Estimates, from a fitted model

Columns: ML-estimated average volume per atom [Å³]; ML-estimated thermal conductivity κ [W/(cm K)]; ML-estimated formation enthalpy [eV atom⁻¹]
HoNa3Si3O9 is 13.3 0.0221 -3.06
Hg3Te2F2 is 23 0.0053 -0.85
H10PtC5.82Ca0.18N4Cl4 is 12.8 0.0179 -0.23
PtSnLu is 21 0.188 -1.09
Ge2Os2Tb [I4/mmm] is 17.6 0.141 -0.47
La3NO3 is 17.2 0.0202 -3.12
Sm2InO7 is 13.1 0.0236 -2.50
TaBa5N5 is 22 0.0127 -1.02